These calculated values have been blurred a little, so none is exact.

Approximate r²SCAN+rVV10 with HSE06 band edges n-SBH for the Ti (0001)–single-layer phosphorene interface (remark: the sheet didn't stay whole; this method failed a lab check: a barrier's change between two contacts, against spectra): about 1.11 eV.
The VBO (film relative to the substrate) that approximate r²SCAN+rVV10 with HSE06 band edges assigns to Fm-3m PbTe(100) on P63/mmc BaAgP(10-10) is -0.86 eV.
Note that the approximate r²SCAN+rVV10 unrelaxed separation energy per unit area for monolayer WSSe (Se side down) on Pd(110) is 1.48 J/m².
Going by approximate HSE06 + spin-orbit coupling, the CBO (second layer relative to the first layer) for Si0.34375Ge0.65625/Si0.59375Ge0.40625 on Si0.5Ge0.5(110) should be about -0.2 eV.
With approximate HSE06, the migration barrier along [1 0 0] for Mn migration by the interstitial mechanism in HfZrO4 (Pc, ordered ferroelectric, charge +3, unpaired electrons: 4) is 2.07 eV.
Our approximate r2SCAN estimate of the (0 0 1) in-plane migration barrier for P migration by the vacancy mechanism in BN (P63/mmc, hexagonal, on N's site, paired with a vacancy of N, charge +1) is about 5.06 eV.
